Machine-learning estimates, not calculations

{"formula": "Sr(111) on PbWO4(001) (scheelite structure)", "xc": "ML-r²SCAN+rVV10", "remark": "this method failed a lab check: a work of adhesion's change between two substrates", "interfacial work of separation [J m-2]": 1.17}
{"formula": "Zr(0001) on KMgF3(110) (cubic perovskite structure)", "xc": "ML-r²SCAN+rVV10", "remark": "this method failed a lab check: a work of adhesion's change between two substrates", "interfacial work of separation [J m-2]": 0.96}
{"formula": "Zr (0001)/HfGe2 (021) junction", "xc": "ML-r²SCAN+rVV10", "interfacial work of separation [J m-2]": 3.32}
{"formula": "TaN-terminated ε-Fe2N-type Ta2N (10−11) covered by CuPd (110)", "xc": "ML-r²SCAN+rVV10", "remark": "this method has passed no lab check, and failed one on pairs that react", "interfacial work of separation [J m-2]": 3.16}
{"formula": "Nb3Sn (110)/Si2N2O (110) junction", "xc": "ML-r²SCAN+rVV10", "remark": "this method failed a lab check: work of separation", "interfacial work of separation [J m-2]": 2.73}
{"formula": "Pbcn Mo2C(101) on P4/mmm NbRu(101)", "xc": "ML-r²SCAN+rVV10", "interfacial work of separation [J m-2]": 4.72}
{"formula": "P-3m1 Ta2C(0001) on P63mc BeO(0001)B", "xc": "ML-r²SCAN+rVV10", "remark": "this method failed a lab check: work of separation", "interfacial work of separation [J m-2]": 2.1}
{"formula": "I41md TaP(001) on P63/mmc Be(10-11)", "xc": "ML-r²SCAN+rVV10", "interfacial work of separation [J m-2]": 4.5}
{"formula": "Pm-3m ScPd3(110) on F-43m BP(110)", "xc": "ML-r²SCAN+rVV10", "remark": "this method failed a lab check: work of separation", "interfacial work of separation [J m-2]": 2.67}
{"formula": "Fm-3m Cu(110) on Pbcn V2C(110)", "xc": "ML-r²SCAN+rVV10", "interfacial work of separation [J m-2]": 4.47}
{"formula": "B-terminated aluminium diboride-type VB2 (0001) covered by Os (0001)", "xc": "ML-r²SCAN+rVV10", "remark": "this method has passed no lab check, and failed one on pairs that react", "interfacial work of separation [J m-2]": 4.61}
{"formula": "F-43m BeS(111)A on P-3m1 CaMg2N2(0001)", "xc": "ML-r²SCAN+rVV10", "interfacial work of separation [J m-2]": 2.03}
{"formula": "Im-3m Na(100) on Pnma GaO2H(100)", "xc": "ML-r²SCAN+rVV10", "remark": "this method failed a lab check: work of separation", "interfacial work of separation [J m-2]": 0.63}
{"formula": "I-42d CuInS2(110) on I-42d CuAlSe2(110)", "xc": "ML-r²SCAN+rVV10", "interfacial work of separation [J m-2]": 1.31}
{"formula": "Cs (100)/PdCu3 (111) junction", "xc": "ML-r²SCAN+rVV10", "interfacial work of separation [J m-2]": 1.17}
{"formula": "KYS2 (0001)/Sr4P2O (110) junction", "xc": "ML-r²SCAN+rVV10", "interfacial work of separation [J m-2]": 0.82}
{"formula": "YbPd (110)/Sn2S3 (001) junction", "xc": "ML-r²SCAN+rVV10", "remark": "this method failed a lab check: work of separation", "interfacial work of separation [J m-2]": 1.76}
{"formula": "Pa-3 CuS2(100) on Pm-3m ScPt3(100)", "xc": "ML-r²SCAN+rVV10", "interfacial work of separation [J m-2]": 2.44}
{"formula": "fluorite-type CoSi2 (111) covered by In (101)", "xc": "ML-r²SCAN+rVV10", "remark": "this method has passed no lab check, and failed one on pairs that react", "interfacial work of separation [J m-2]": 1.83}
{"formula": "MnBi (10-10)/AlSb (110) junction", "xc": "ML-r²SCAN+rVV10", "remark": "this method failed a lab check: work of separation", "interfacial work of separation [J m-2]": 1.25}
{"formula": "TiAl3 (112)/CuBSe2 (101) junction", "xc": "ML-r²SCAN+rVV10", "remark": "this method failed a lab check: work of separation", "interfacial work of separation [J m-2]": 1.79}
{"formula": "P6/mmm LaGa2(10-11) on Fm-3m Li2O(111)", "xc": "ML-r²SCAN+rVV10", "remark": "this method failed a lab check: work of separation", "interfacial work of separation [J m-2]": 0.62}
{"formula": "GdGaO3 (100)/Dy2O3 (110) junction", "xc": "ML-r²SCAN+rVV10", "interfacial work of separation [J m-2]": 1.92}
{"formula": "Pm-3m VTc(111) on Fm-3m Yb(110)", "xc": "ML-r²SCAN+rVV10", "interfacial work of separation [J m-2]": 2.73}
{"formula": "TmAu (111)/MoSi2 (101) junction", "xc": "ML-r²SCAN+rVV10", "interfacial work of separation [J m-2]": 3.1}
{"formula": "TmAu (110)/MgWO4 (110) junction", "xc": "ML-r²SCAN+rVV10", "remark": "this method failed a lab check: work of separation", "interfacial work of separation [J m-2]": 1.94}
{"formula": "GdTaO4 (001)/c-BN (110) junction", "xc": "ML-r²SCAN+rVV10", "interfacial work of separation [J m-2]": 1.43}